* ZrTiCo2(11-20) surface (R-3): ML-r2SCAN E_surf 2.1 J m⁻²
* Bi2Se2S (R3m), vacant bismuth site, at the allowed chemical potentials that minimize its formation energy: ML-r2SCAN+rVV10 with HSE06 band edges (remark: further charges may be stable) defect formation enthalpy with the Fermi energy at midgap 1.2 eV
* Zr4W2As3C3 (C2/c): ML-r2SCAN plasma frequency 2.7 eV
* Ni(111)/1L HfSe2 junction: ML-r2SCAN+rVV10 with HSE06 band edges (remark: this method failed a lab check) Schottky barrier to the conduction band 0.2 eV
* Nb/α-Ga2O3(0001) Schottky contact: ML-r2SCAN specific interface energy γ_i -1.8 J m⁻²
* hexagonal Y5Ge3(0001)/cubic Ca(111): ML-r2SCAN+rVV10 (remark: this method failed a lab check) ideal work of separation 1.6 J m⁻²
* a-As–Te–Se–S (28 at.% As, 25 at.% Te, 27 at.% Se and 20 at.% S): ML-r2SCAN with HSE06's shift (remark: a learned potential made the glass; this method failed a lab check) estimated Tauc band gap 1.1 eV
* Hf(10-10)/1L WS2 junction: ML-r2SCAN+rVV10 with HSE06 band edges (remark: this method failed a lab check) Schottky barrier to the conduction band 0.8 eV
* Ti6NbMn7S26(11-20) surface (P-3): ML-r2SCAN E_surf 0.5 J m⁻²
* R3m GeTe(11-20) on R-3c AlF3(10-14): ML-r2SCAN+rVV10 with HSE06 band edges valence-band edge of GeTe above that of AlF3 7.0 eV
* LaSnF7 (P2_1/c): ML-HSE06 estimated E_g 7.9 eV
* Na14Ba14CaN6 (Fm-3m): ML-r2SCAN formation energy per atom -0.3 eV/atom
* a-Ge–As–Se–S (29 at.% Ge, 22 at.% As, 16 at.% Se and 33 at.% S): ML-HSE06 (remark: a learned potential made the glass) estimated bandgap energy with band tails omitted 2.2 eV
* AuBe4Zn (P-31m): ML-r2SCAN rigidity modulus 72 GPa
* a-TiWOx (Ti:W = 77:23): ML-r2SCAN+rVV10 (remark: a learned potential made the glass) energy of formation ΔE_f -3.0 eV/atom
* a-Hf-Lu-O-N (cation ratio Hf:Lu = 78:22, N/(N+O) = 0.5): ML-r2SCAN with HSE06's shift (remark: a learned potential made the glass; this method failed a lab check) estimated Tauc band gap 3.2 eV